Calculated results with some random noise added

| crystal | space group | system | method | remark | result |
|---|---|---|---|---|---|
| α-Al2O3 | - | C on O's site next to interstitial H | approximate HSE06 | - | energy of the +1/0 transition above the valence band top 2.63 eV |
| C | Fd-3m | Si on C's site next to Sn on C's site | approximate HSE06 | Si_C–Sn_C(-2) may not be converged | binding energy (positive if they attract) (Fermi level at the conduction band's bottom) -1.56 eV |
| monoclinic ZrO2 | - | Y at a site normally held by Zr paired with substitutional Ge on the Zr site at nearest-neighbour distance | approximate HSE06 | - | binding energy (positive if they attract) (between neutral defects) 0.65 eV |
| monoclinic HfO2 | P21/c | N on the O sublattice and Mg on the Hf sublattice side by side | approximate HSE06 | the host may rearrange around Mg_Hf–N_O(+5); Mg_Hf–N_O(+5) may not be converged; Mg_Hf–N_O(+3) has rearranged away from the named sites | +5/+3 level, VBM-referenced 0.03 eV |
| wurtzite GaN | P63mc | As_N-Ga_i complex | approximate HSE06 | - | binding energy with pair and constituents neutral 0.61 eV |
| h-BN | P63/mmc | 1NN complex of the C_B substitutional defect with the B monovacancy | approximate HSE06 | v_B can rearrange into a lower defect | fixed-charge binding energy for C_B(+1) + v_B(-1) → C_B–v_B(0) 1.39 eV |
| AlN | - | substitutional Si on the Al sublattice diffusing with a Al vacancy [-2], wurtzite | approximate r2SCAN | - | migration barrier (within the (0 0 1) plane) 3.83 eV |
| zinc-blende GaAs | F-43m | Zn_Ga-V_As complex | approximate HSE06 | v_As can rearrange into a lower defect | binding energy for Zn_Ga(-1) + v_As(+1) → Zn_Ga–v_As(0) 0.86 eV |